Machine-learning estimates, not calculations

ML-predicted r2SCAN+rVV10 run on Pm-3m TlCl(100) on Fm-3m Li2O(111) finished: work of interfacial separation = 0.21 J/m2
ML-predicted r2SCAN+rVV10 run on Fm-3m GdSb(100) on Fm-3m SrS(100) (remark: this method failed a lab check: work of separation) finished: work of interfacial separation = 1.27 J/m2